Estimates for ideal, clean interfaces

Crystal	Method	Remark	Work of separation [J/m²]
Ag(111) (Fm-3m) with a Pd₄Se(100) (P-42₁c) overlayer	surrogate r2SCAN+rVV10	-	2.94
WC(11-20) (P-6m2) with a Cu₂SnTe₃(121) (Imm2) overlayer	surrogate r2SCAN+rVV10	-	2.23
HfSiO₄(101) (I4₁/amd) with a HoHg(110) (Pm-3m) overlayer	surrogate r2SCAN+rVV10	this method failed a lab check: work of separation	2.2
MgPd(111) (Pm-3m) with an Ir(110) (Fm-3m) overlayer	surrogate r2SCAN+rVV10	-	4.2
Fm-3m Ac(111) on P63/mmc MoTe2(0001)	surrogate r2SCAN+rVV10	this method failed a lab check: work of separation	1.11
YF₃(101) (Pnma) with a La₂O₃(0001) (P-3m1) overlayer	surrogate r2SCAN+rVV10	-	1.22
Nb₃Sn(111) (Pm-3n) with a TaNi₂(110) (I4/mmm) overlayer	surrogate r2SCAN+rVV10	-	4.45
Os(0001)/KTaO₃(110) stack	surrogate r2SCAN+rVV10	this method failed a lab check: a work of adhesion's change between two substrates	1